Provenance: each value below was estimated by a machine-learned model emulating the named method, and none was calculated or measured. Some random noise has been added.

With the ML-estimated hybrid DFT (HSE06) functional, the E_b (neutral defects, > 0 is attractive) for the Pd–Nb complex (Pdᵢ–Nbᵢ) in Ga1 N1 works out to 2.9 eV.
With ML-estimated hybrid DFT (HSE06), the complex binding energy (neutral defects, energy released on pairing) for As on F's site next to interstitial Zn in CaF2 (Fm-3m) is 4.6 eV.
As for interstitial Fe complexed with an O interstitial in cubic yttrium(III) oxide, the binding energy (positive if they attract) (between neutral defects) with ML-estimated hybrid DFT (HSE06) comes out at 4.8 eV.
ML-estimated hybrid DFT (HSE06) pairing energy (neutral pair from neutral constituents, positive means attraction) for S on C's site next to interstitial Au in C (Fd-3m): 0.8 eV.
Result for the complex formed by the Al interstitial and the Ta interstitial in cuprite Cu2O, ML-estimated hybrid DFT (HSE06) level, binding energy E_b (positive means attraction) for neutral defects: 1.5 eV.
[ML-estimated hybrid DFT (HSE06)] The complex binding energy (isolated defects minus complex) for neutral pair from neutral constituents for an antimony–zirconium defect pair (Sb_Zr–Zr_i) in zircon (O4SiZr) is 2.6 eV.
The ML-estimated hybrid DFT (HSE06) prediction for the binding energy Eb (neutral pair from neutral constituents, positive means attraction) of F_i-S_i in GaSb is 1.19 eV.
Estimated pair binding energy (positive means attraction) for neutral defects for Te-site O adjacent to the Zr interstitial in cubic zinc telluride (ML-estimated hybrid DFT (HSE06)): 1.3 eV.
Going by ML-estimated hybrid DFT (HSE06), the E_bind (positive means attraction) for neutral pair from neutral constituents for the Li_Y-Al_i complex in cubic Y2O3 should be about 7.4 eV.
Within ML-estimated hybrid DFT (HSE06), the binding energy (positive if they attract) (between neutral defects) for a boron interstitial adjacent to a strontium-for-magnesium substitution in B1 magnesium oxide comes to 0.9 eV.
The binding energy (> 0 is attractive) for neutral pair from neutral constituents for a Mo–Co defect pair (Mo<sub>i</sub>–Co<sub>i</sub>) in cubic Y<sub>2</sub>O<sub>3</sub>, according to ML-estimated hybrid DFT (HSE06), is 1.48 eV.
With exchange and correlation described by ML-estimated hybrid DFT (HSE06), the Eb (neutral pair from neutral constituents, isolated defects minus complex) for F on S's site next to Se on S's site in zinc-blende ZnS (F-43m) is 0.4 eV.
Entry for Sb on Ti's site next to interstitial C in rutile TiO2 (P42/mnm): ML-estimated hybrid DFT (HSE06) pair binding energy (neutral defects, positive = bound) = about 0.9 eV.
Entry for a complex of a carbon-for-arsenic substitution and a carbon-for-arsenic substitution (CAs–CAs) in zinc-blende boron monoarsenide: ML-estimated hybrid DFT (HSE06) complex binding energy for neutral defects (positive means attraction) = about -0.26 eV.
The binding energy (positive if they attract) (between neutral defects) obtained with ML-estimated hybrid DFT (HSE06) for platinum replacing aluminum paired with the lanthanum vacancy (Pt_Al–V_La) in rhombohedral perovskite LaAlO3 is 1.1 eV.
